Surrogate-model predictions for possibly hypothetical materials (not simulated directly)

Calculations on amorphous GeO2-MgO-Al2O3 (molar ratio 50:41.3:8.7) with ML-r²SCAN (remark: a learned potential made the glass) yield a static dielectric constant of 9.0.
Calculations on amorphous B0.58Te0.42O1.58N0.08 with ML-r²SCAN (remark: a learned potential made the glass) yield a static dielectric constant of 10.9.
With ML-r²SCAN, we obtain for amorphous Si81Ge19 (remark: a learned potential made the glass) a static dielectric constant of 15.3.
With ML-r²SCAN, we obtain for amorphous As28Ga32Te40 (remark: a learned potential made the glass) a static dielectric constant of 17.1.
With ML-r²SCAN, we obtain for amorphous In2O3-Ga2O3-ZnO-HfO2 (molar ratio 32.5:30.1:22.8:14.6) (remark: a learned potential made the glass) a static dielectric constant of 14.6.
With ML-r²SCAN, we obtain for amorphous SiO2-La2O3-TiO2 (molar ratio 82.7:11.7:5.6) (remark: a learned potential made the glass) a static dielectric constant of 7.8.
With ML-r²SCAN, we obtain for amorphous Hf84Pt8Ti8 oxide (remark: a learned potential made the glass) a static dielectric constant of 19.5.
With ML-r²SCAN, we obtain for Ta56C32Ti12 glass (mass density 2.448 g cm⁻³) (remark: a learned potential made the glass) a static dielectric constant of 17.2.
With ML-r²SCAN, we obtain for amorphous Nb62Y23H15 (mass density 1.898 g cm⁻³) (remark: a learned potential made the glass) a static dielectric constant of 16.3.
With ML-r²SCAN, we obtain for amorphous La0.5Al0.29Nb0.21O0.21N (remark: a learned potential made the glass) a static dielectric constant of 23.6.
Calculations on amorphous Sr84Hf16 oxide with ML-r²SCAN (remark: a learned potential made the glass) yield a static dielectric constant of 14.3.
With ML-r²SCAN, we obtain for amorphous PbO-Bi2O3-TeO2-WO3 (molar ratio 55.4:13:19.2:12.4) (remark: a learned potential made the glass) a static dielectric constant of 21.0.
With ML-r²SCAN, we obtain for amorphous Si0.88Al0.12O1.44N0.34 (remark: a learned potential made the glass) a static dielectric constant of 4.96.
With ML-r²SCAN, we obtain for amorphous B69H12Mg12Hf7 (mass density 2.343 g cm⁻³) (remark: a learned potential made the glass) a static dielectric constant of 16.3.
Calculations on amorphous Al2O3-Lu2O3-HfO2 (molar ratio 34.6:22.8:42.5) with ML-r²SCAN (remark: a learned potential made the glass) yield a static dielectric constant of 13.2.
Calculations on amorphous Se68Pb25Zr7 with ML-r²SCAN (remark: a learned potential made the glass) yield a static dielectric constant of 23.3.
Calculations on amorphous GeO2-WO3-Ga2O3-SnO2 (molar ratio 41.1:32.2:11.1:15.6) with ML-r²SCAN (remark: a learned potential made the glass) yield a static dielectric constant of 8.2.
With ML-r²SCAN, we obtain for amorphous ZrO2/La2O3-doped HfO2 (8.3 mol% ZrO2 and 3.6 mol% La2O3) (remark: a learned potential made the glass) a static dielectric constant of 20.1.
Calculations on amorphous Bi81Zr19 oxynitride with 22% N with ML-r²SCAN (remark: a learned potential made the glass) yield a static dielectric constant of 27.1.
With ML-r²SCAN, we obtain for amorphous WO3-GeO2 (molar ratio 58:42) (remark: a learned potential made the glass) a static dielectric constant of 8.1.
Calculations on amorphous Ta89P8Zn3 oxide with ML-r²SCAN (remark: a learned potential made the glass) yield a static dielectric constant of 17.4.
With ML-r²SCAN, we obtain for amorphous Se68Ge27Si5 (remark: a learned potential made the glass) a static dielectric constant of 7.6.
Calculations on amorphous Si0.47N0.25H0.28 (mass density 2.289 g cm⁻³) with ML-r²SCAN (remark: a learned potential made the glass) yield a static dielectric constant of 9.5.
With ML-r²SCAN, we obtain for amorphous TeO2-BaO-GeO2-SiO2 (molar ratio 51:33:8:8) (remark: a learned potential made the glass) a static dielectric constant of 13.7.
With ML-r²SCAN, we obtain for amorphous Al59Si25Hf16 oxynitride with 50% N (remark: a learned potential made the glass) a static dielectric constant of 11.1.
Calculations on amorphous Fe47Hf28Ba25 oxide with ML-r²SCAN (remark: a learned potential made the glass) yield a static dielectric constant of 14.8.
With ML-r²SCAN, we obtain for amorphous ZrO2-doped Ta2O5 (9.5 mol% ZrO2) (remark: a learned potential made the glass) a static dielectric constant of 19.5.
Calculations on amorphous N44Si56 (mass density 2.053 g cm⁻³) with ML-r²SCAN (remark: a learned potential made the glass) yield a static dielectric constant of 9.2.
With ML-r²SCAN, we obtain for amorphous ZnO-Ga2O3-WO3 (molar ratio 82:12.4:5.6) (remark: a learned potential made the glass) a static dielectric constant of 13.0.
Calculations on amorphous Si0.58C0.27N0.08H0.07 (mass density 2.690 g cm⁻³) with ML-r²SCAN (remark: a learned potential made the glass) yield a static dielectric constant of 14.4.
Calculations on amorphous Al2O3-SiO2-ZrO2 (molar ratio 35.1:55.4:9.5) with ML-r²SCAN (remark: a learned potential made the glass) yield a static dielectric constant of 6.79.
With ML-r²SCAN, we obtain for amorphous Ti63Cu26Al11 oxide (remark: a learned potential made the glass) a static dielectric constant of 24.4.